Estimates for ideal, clean interfaces

* I4/mcm Ta2B(101) on Pm-3m HoMg(100): surrogate r2SCAN+rVV10 work of separation 3.34 J/m²
* Fm-3m ScS(100) on Pm-3m Ti3AlN(100): surrogate r2SCAN+rVV10 work of separation 1.5 J/m²
* trivanadium silicide (100)/magnesium(0001): surrogate r2SCAN+rVV10 work of separation 2.16 J/m²
* strontium pyroborate (101)/disilicon dinitride oxide (110): surrogate r2SCAN+rVV10 work of separation 1.73 J/m²
* I4/mmm SrGa4(103) on P63/mmc V2GaC(10-10): surrogate r2SCAN+rVV10 work of separation 1.5 J/m²
* lithium(100)/magnesium(10-10): surrogate r2SCAN+rVV10 work of separation 1.1 J/m²
* Ti3B4(001)/Hf2Ge(211): surrogate r2SCAN+rVV10 work of separation 3.18 J/m²
* Nb2Se(100)/MgAu(110): surrogate r2SCAN+rVV10 work of separation 1.55 J/m²
* YZn(100)/tantalum oxynitride (100): surrogate r2SCAN+rVV10 (remark: this method failed a lab check: work of separation) work of separation 3.19 J/m²
* antimony(0001)/lanthanum hexaboride (111) (calcium hexaboride structure) interface: surrogate r2SCAN+rVV10 (remark: this method has passed no lab check, and failed one on pairs that react) work of separation 0.54 J/m²
* molybdenum(110)/titanium disilicide (111) (C54 structure) interface: surrogate r2SCAN+rVV10 (remark: this method has passed no lab check, and failed one on pairs that react) work of separation 3.84 J/m²
* dizirconium silicide (001)/neodymium monotelluride (100): surrogate r2SCAN+rVV10 work of separation 2.02 J/m²
* NbPd3(001)/dititanium oxide (0001): surrogate r2SCAN+rVV10 work of separation 5.11 J/m²
* yttrium scandate (100)/cobalt(II) fluoride (100): surrogate r2SCAN+rVV10 work of separation 1.74 J/m²
* BaAg2(011)/sodium(100): surrogate r2SCAN+rVV10 work of separation 0.6 J/m²
* NbRu(101)/thallium indium disulfide (0001): surrogate r2SCAN+rVV10 (remark: this method failed a lab check: work of separation) work of separation 0.88 J/m²
* dicobalt boride (101)/Mn2Au(110): surrogate r2SCAN+rVV10 work of separation 3.16 J/m²
* indium monosulfide (101)/RbHoO2(0001): surrogate r2SCAN+rVV10 work of separation 0.41 J/m²
* ZrPtGe(100)/chromium tetraboride (101): surrogate r2SCAN+rVV10 work of separation 4.13 J/m²
* indium(101)/TmIn3(100): surrogate r2SCAN+rVV10 work of separation 1.5 J/m²
* neodymium monoselenide (100)/diyttrium carbide (10-14): surrogate r2SCAN+rVV10 work of separation 1.12 J/m²
* I41/amd WB(001) on I41/a ZrGeO4(001): surrogate r2SCAN+rVV10 (remark: this method failed a lab check: work of separation) work of separation 1.18 J/m²
* Bi(0001) on Sn-ended Ti2SnC(0001) (211 MAX structure): surrogate r2SCAN+rVV10 (remark: this method has passed no lab check, and failed one on pairs that react) work of separation 0.65 J/m²
* magnesium ditelluride (100)/cesium hexachloroplumbate(IV) (110): surrogate r2SCAN+rVV10 work of separation 0.45 J/m²
* C2/c ZnSiO3(110) on Fm-3m BaSe(100): surrogate r2SCAN+rVV10 work of separation 0.89 J/m²
* Sr2Ru3O10(100)/NdCd(110): surrogate r2SCAN+rVV10 work of separation 3.92 J/m²
* CaGeN2(001)/xenon difluoride (101): surrogate r2SCAN+rVV10 work of separation 1.33 J/m²
* Zr5Te4(100)/zinc-blende boron nitride (110): surrogate r2SCAN+rVV10 (remark: this method failed a lab check: work of separation) work of separation 0.57 J/m²
* tantalum digermanide (0001)/iron platinum (001): surrogate r2SCAN+rVV10 work of separation 4.52 J/m²
* I4/mmm ZrH2(101) on P63/mmc Ti(0001): surrogate r2SCAN+rVV10 work of separation 3.26 J/m²
* cerium(111)/beryllium oxide (10−10) (wurtzite structure) interface: surrogate r2SCAN+rVV10 (remark: this method failed a lab check: a work of adhesion's change between two substrates) work of separation 1.01 J/m²
* rhodium(111)/Sr-terminated strontium zirconate (101) (orthorhombic perovskite structure) interface: surrogate r2SCAN+rVV10 (remark: this method failed a lab check: a work of adhesion's change between two substrates) work of separation 1.16 J/m²